Estimates for ideal, clean interfaces

Compound & Method & Remark & Work of separation [J/m²] \\
\hline
cubic ScAl$_{3}$ (110) covered by rhombohedral MoB$_{2}$ (10-14) & ML-predicted r2SCAN+rVV10 & - & 3.52 \\
monoclinic AlGa$_{3}$N$_{4}$ (010) [wurtzite (11-20)] covered by tetragonal Mn$_{3}$Ga (001) & ML-predicted r2SCAN+rVV10 & this method failed a lab check: work of separation & 2.56 \\
β-Ta$_{2}$N (0001) covered by cubic ZrRu (111) & ML-predicted r2SCAN+rVV10 & - & 5 \\
Pnma Pt2Ge3(201) on F-43m LiZnN(100) & ML-predicted r2SCAN+rVV10 & this method failed a lab check: work of separation & 1.98 \\
Pm-3m NdZn(100) on Im-3m Na(111) & ML-predicted r2SCAN+rVV10 & - & 0.99 \\
monoclinic Ta$_{2}$Se$_{3}$ (10-1) covered by cubic Nb$_{3}$Al$_{2}$C (100) & ML-predicted r2SCAN+rVV10 & - & 1.44 \\
Fm-3m Fe3Si(111) on I41md NbP(001) & ML-predicted r2SCAN+rVV10 & - & 4.67 \\
P6/mmm NbAu2(10-10) on R-3m CaGa2As2(10-14) & ML-predicted r2SCAN+rVV10 & this method failed a lab check: work of separation & 2.52 \\